| crystal | symmetry | method | predicted gap slope with log volume [eV] |
|---|---|---|---|
| CoO4SiSr | No. 62 | ML-r2SCAN+U | 1.04 |